Approximate values from a learned model for possibly hypothetical materials.

Ge₄TeS₃ [Pmn2₁, #31] was studied in ML-DFT (r2SCAN), where its r2SCAN gap without the coupling equals 0.84 eV. Within ML-DFT (r2SCAN), lithium gallium zirconium oxide (LiGaZr₃O₈) [P1̄, #2] is found to have a r2SCAN gap without the coupling of 4.65 eV.